Neural-network predictions for possibly hypothetical materials (not calculations).

ML-r²SCAN+U run on Na₃O₄Ta in I-42m, tetragonal, neutral oxygen vacancy, O-rich finished: E_form = 6.00 eV